Estimates, from a fitted model

# ML-estimated thermal conductivity λ [W/m·K]; ML-estimated modulus of compression [GPa]; ML-estimated Debye temperature Θ_D [K]
Zr2Te4Au3Cl33 is 0.71 11.0 140
CoAsO is 11 171 500
Mn2Pt is 33 128 330
Al5S8 is 4.2 99 510
Cd0.87Hg0.13Te is 1.3 40.5 150
Mo4Ho2S11 (#15) is 3.6 85 320
BeCa2Sb2 is 2.0 45.5 270
Ho2Si2Hg9Se16 is 0.47 42.2 160
Sc2Ge2O7 is 7.2 159 560
Cu2Ge is 58 122 320
Ni2V2Se2O5 is 2.4 78 360
AlScN2 is 15 177 770
Ge2PbS5 is 1.1 28.5 220
MgGeTe3 is 0.9 30.1 190
Ni3SnP7 is 10 121 450
CdAl4Se7 is 1.4 41.8 250
MgHo2LaKSe6 is 1.1 42.9 220
Sm7Te3 is 4.9 53 190
Tm2Mo3O12 is 2.5 58 320
Zn0.9Fe0.1S is 4.8 75 330
AgZr3K17AsP9 is 1.0 23.2 220
Li0.58Ag0.42GaS2 (I-42d) is 1.7 57 310
In3La5S6Se6 is 1.0 65 240
CdB3P is 11 114 530
Ag3P is 26 81 200
HgIn2O4 is 6.7 155 300
AgFeO is 12 119 300
Ni12Y2Sb7 (#174) is 6.4 135 320
NbSeO is 4.5 60 260
ScNGa is 27 124 490
CaS2O5 (C2/c) is 2.8 26.5 300
Y5Si1.18Sb1.82 is 1.3 69 280